Au<sub>2</sub>RhYO<sub>4</sub> (P-3m1)
functional: ML-r²SCAN
isotropic average of the lattice thermal conductivity tensor at 300 K without isotopic disorder (phonon Boltzmann equation, r2SCAN meta-GGA): 19.0 W m⁻¹ K⁻¹

tetragonal MgF<sub>2</sub>(100)/cubic LaAlO<sub>3</sub>(110)
functional: ML-r2SCAN+rVV10 with HSE06 band edges
valence band discontinuity ΔE<sub>v</sub> (positive if higher in the film): -3.20 eV

amorphous SiO2/HfO2 with an oxide layer of 75% Y and 25% P
functional: ML-r²SCAN
remark: a learned potential made the glass; this method failed a lab check; the HfO2 is largely crystalline
ΔVt: -0.345 V

MgHBr (C2/m)
functional: ML-r2SCAN+rVV10
ΔH<sub>f</sub>: -0.95 eV atom⁻¹

Ag<sub>2</sub>InBS<sub>4</sub> (I-4), carriers: electrons
functional: ML-HSE06 with spin-orbit coupling where it matters, over all directions
electron band mass: 0.228 mₑ

melt-quenched amorphous Al-doped SiO<sub>2</sub> (19 cation % Al)
functional: ML-HSE
remark: a learned potential made the glass
estimated E<sub>g</sub> including tail states: 6.12 eV

Li<sub>3</sub>Ag<sub>3</sub>W<sub>2</sub>O<sub>6</sub>F<sub>6</sub> (R-3), substitutional Gd on the W site
functional: ML-r2SCAN with HSE06 band edges
remark: further charges may be stable; 4f levels left out
charge-state transition level (+/0) referenced to the VBM: 0.77 eV

rhombohedral RbNdS<sub>2</sub>(10-14) deposited on tetragonal MgF<sub>2</sub>(100)
functional: ML-r2SCAN+rVV10
remark: this method failed a lab check
separation work: 0.48 J/m2

Ag<sub>5</sub>Se<sub>2</sub>S (Imm2)
functional: ML-r²SCAN
free-carrier plasma frequency: 2.70 eV

BaTiF<sub>6</sub> (R-3m), substitutional S on the F site
functional: ML-r2SCAN with HSE06 band edges
remark: further charges may be stable
charge-state transition level (+/0) referenced to the VBM: 3.67 eV

Sc<sub>2</sub>Y<sub>4</sub>O<sub>9</sub>(10-12) surface (P-3c1)
functional: ML-r²SCAN
ionization potential: 5.20 eV

Pd<sub>3</sub>Te<sub>4</sub>(0001) surface (R-3m)
functional: ML-RPBE
DFT-RPBE adsorption energy E<sub>ads</sub> of H: 0.41 eV